monoclinic RbSb2O4(PO4) (space group C2/m) by ML-DFT (r2SCAN) => electron effective mass m* 0.52 mₑ
orthorhombic Na2Sr8Si2S9 (space group Pmn2_1) by ML-r2SCAN, without spin-orbit coupling, over all directions => electron effective mass m* 0.61 mₑ
hexagonal C5H13NO7 (space group P6_3mc) by ML-DFT (r2SCAN) => electron effective mass m* 6.6 mₑ
K3BSe3 (space group P21/m) by ML-r2SCAN+rVV10 => electron effective mass m* 1.55 mₑ
orthorhombic Li2MgZrS4 (space group Pmn2_1) by ML-DFT (r2SCAN) => electron effective mass m* 1.47 mₑ
CsAgCl2 (space group R-3c) by ML-r2SCAN+rVV10 => electron effective mass m* 0.43 mₑ
triclinic C6H4P2S (space group P-1) by ML-r2SCAN+rVV10 => electron effective mass m* 2.61 mₑ
hexagonal Ac2ErGeCl5 (space group P6_3/mmc) by ML-r2SCAN+rVV10 => electron effective mass m* 0.55 mₑ
Hg3AlO4F (space group I4/mcm) by ML-DFT (r2SCAN) => electron effective mass m* 0.34 mₑ
monoclinic Co2Ta2O5(SeO3)2 (space group P2_1/m) by ML-r2SCAN+U => electron effective mass m* 3.0 mₑ
W2Si3O12 (space group Cccm) by ML-DFT (r2SCAN) => electron effective mass m* 2.05 mₑ
monoclinic Sn4H2O4N2 (space group P2_1/c) by ML-r2SCAN+rVV10 => electron effective mass m* 0.54 mₑ
triclinic C13H15Ga3O2 (space group P-1) by ML-r2SCAN+rVV10 => electron effective mass m* 5.0 mₑ
tetragonal ordered Sr0.75Ca0.25F2 (space group I4/mmm) by ML-DFT (r2SCAN) => electron effective mass m* 0.56 mₑ
rhombohedral ordered RbMg0.5Hg0.5Cl3 (space group R-3) by ML-r2SCAN+rVV10 => electron effective mass m* 0.50 mₑ
monoclinic Rb2KNpCl6 (space group P2_1/c) by ML-r2SCAN+rVV10 => electron effective mass m* 32 mₑ